Rb2Te5 [Cmcm] / ML-r2SCAN+rVV10 / F_vib(100 K): 1.7 meV per atom
LuNiPd2 [Cmcm] / ML-DFT (r2SCAN) / mass density: 11.8 g/cm³